{"compound": "amorphous Ni0.46Ta0.3Nb0.15W0.09", "method": "ML-DFT-r2SCAN", "remark": "a learned potential made the glass", "ΔE_f [eV atom⁻¹]": 0.00}
{"compound": "amorphous Ta0.83Nb0.17O2.5", "method": "ML-r2SCAN+rVV10", "remark": "a learned potential made the glass", "ΔE_f [eV atom⁻¹]": -3.00}
{"compound": "amorphous Sb0.59P0.26Te0.15", "method": "ML-r2SCAN+rVV10", "remark": "a learned potential made the glass", "ΔE_f [eV atom⁻¹]": 0.12}
{"compound": "amorphous Ga50La26Sn15Te9 oxide", "method": "ML-r2SCAN+rVV10", "remark": "a learned potential made the glass", "ΔE_f [eV atom⁻¹]": -2.38}
{"compound": "amorphous Al0.15As0.17Sb0.1Te0.58", "method": "ML-r2SCAN+rVV10", "remark": "a learned potential made the glass", "ΔE_f [eV atom⁻¹]": -0.10}
{"compound": "amorphous Ga0.86Zr0.14O1.57", "method": "ML-r2SCAN+rVV10", "remark": "a learned potential made the glass", "ΔE_f [eV atom⁻¹]": -2.26}
{"compound": "amorphous C96S4 at 2.289 g/cm³", "method": "ML-r2SCAN+rVV10", "remark": "a learned potential made the glass", "ΔE_f [eV atom⁻¹]": 0.55}
{"compound": "amorphous AlYSiBOxNy (Al:Y:Si:B = 66:12:11:11, O:N = 50:50)", "method": "ML-r2SCAN+rVV10", "remark": "a learned potential made the glass", "ΔE_f [eV atom⁻¹]": -2.22}
{"compound": "amorphous Al0.18Se0.82", "method": "ML-r2SCAN+rVV10", "remark": "a learned potential made the glass", "ΔE_f [eV atom⁻¹]": -0.27}
{"compound": "amorphous Zr0.58Sc0.28Mg0.14O1.72", "method": "ML-r2SCAN+rVV10", "remark": "a learned potential made the glass", "ΔE_f [eV atom⁻¹]": -3.62}
{"compound": "amorphous Al0.53Bi0.25Ti0.17Si0.05O1.61", "method": "ML-r2SCAN+rVV10", "remark": "a learned potential made the glass", "ΔE_f [eV atom⁻¹]": -2.77}
{"compound": "amorphous Si0.47Hf0.33B0.2O1.9", "method": "ML-r2SCAN+rVV10", "remark": "a learned potential made the glass", "ΔE_f [eV atom⁻¹]": -3.10}
{"compound": "amorphous Zr0.96Ga0.04O1.98", "method": "ML-r2SCAN+rVV10", "remark": "a learned potential made the glass", "ΔE_f [eV atom⁻¹]": -3.61}
{"compound": "amorphous Mg0.5C0.47H0.03 (2.314 g/cm3)", "method": "ML-r2SCAN+rVV10", "remark": "a learned potential made the glass", "ΔE_f [eV atom⁻¹]": 0.17}
{"compound": "amorphous Si–N (42 at.% Si and 58 at.% N, 2.895 g/cm3)", "method": "ML-r2SCAN+rVV10", "remark": "a learned potential made the glass", "ΔE_f [eV atom⁻¹]": -1.02}
{"compound": "amorphous Al64Hf36 oxynitride with 5% N", "method": "ML-r2SCAN+rVV10", "remark": "a learned potential made the glass", "ΔE_f [eV atom⁻¹]": -3.31}
{"compound": "amorphous Al0.46Zn0.28Ga0.26O1.36", "method": "ML-r2SCAN+rVV10", "remark": "a learned potential made the glass", "ΔE_f [eV atom⁻¹]": -2.48}
{"compound": "amorphous B87Zn13 oxynitride with 37% N", "method": "ML-r2SCAN+rVV10", "remark": "a learned potential made the glass", "ΔE_f [eV atom⁻¹]": -1.79}
{"compound": "amorphous Sb0.22Se0.78", "method": "ML-r2SCAN+rVV10", "remark": "a learned potential made the glass", "ΔE_f [eV atom⁻¹]": -0.04}
{"compound": "amorphous SiYAlOxNy (Si:Y:Al = 81:14:5, O:N = 54:46)", "method": "ML-r2SCAN+rVV10", "remark": "a learned potential made the glass", "ΔE_f [eV atom⁻¹]": -2.16}
{"compound": "amorphous La50Zr32Hf18 oxide", "method": "ML-r2SCAN+rVV10", "remark": "a learned potential made the glass", "ΔE_f [eV atom⁻¹]": -3.74}
{"compound": "amorphous Si0.62B0.28Zn0.06La0.04O1.78", "method": "ML-r2SCAN+rVV10", "remark": "a learned potential made the glass", "ΔE_f [eV atom⁻¹]": -2.83}
{"compound": "amorphous As0.32Se0.04S0.64", "method": "ML-r2SCAN+rVV10", "remark": "a learned potential made the glass", "ΔE_f [eV atom⁻¹]": -0.02}
{"compound": "amorphous Bi0.46Si0.4Ti0.14O1.77", "method": "ML-r2SCAN+rVV10", "remark": "a learned potential made the glass", "ΔE_f [eV atom⁻¹]": -2.35}